Estimated by a model fitted to DFT

Formula; Theory; Remark; Work of separation [J/m²]
Zn(0001) deposited on CrB-type NbB(010); ML-r²SCAN+rVV10; this method has passed no lab check, and failed one on pairs that react; 3.2